BiCa2Cl8Na in P2/m by ML-r2SCAN+rVV10 => cohesive energy 3.69 eV/atom
RuPt9In2 in P4/mmm by ML-r2SCAN => cohesive energy 5.45 eV/atom
AsLaO8Sb3Ti in P3m1 by ML-r2SCAN => cohesive energy 5.10 eV/atom
Ga3Pd2 in P4/m by ML-r2SCAN => cohesive energy 3.86 eV/atom
La3Sb2Se10Y9 in P4/mmm by ML-r2SCAN+rVV10 => cohesive energy 5.51 eV/atom
In7ReGeSe8 in F-43m by ML-r2SCAN => cohesive energy 3.31 eV/atom
GaNbO6Sn in Pnc2 by ML-r2SCAN+rVV10 => cohesive energy 5.78 eV/atom
Fe3Mo5Pt2W5Y5 in P31m by ML-r2SCAN => cohesive energy 5.88 eV/atom
Ca16Zr9Ta7O41N7 in P1 by ML-r2SCAN => cohesive energy 6.79 eV/atom
InTi8 in I4/mmm by ML-r2SCAN => cohesive energy 4.48 eV/atom
AgCa9La2Pd9 in Amm2 by ML-r2SCAN => cohesive energy 3.83 eV/atom
Te8ThTiVY in C222 by ML-r2SCAN+rVV10 => cohesive energy 4.36 eV/atom
Sc2Si2Te3O3 in P1 by ML-r2SCAN => cohesive energy 5.22 eV/atom
CoCu7Ga2Pd14 in Cm by ML-r2SCAN => cohesive energy 4.19 eV/atom
Nb24SiGe3Sb4 in Pm-3 by ML-r2SCAN => cohesive energy 5.98 eV/atom
AuLa4Mg2Rh in P4/mmm by ML-r2SCAN => cohesive energy 3.94 eV/atom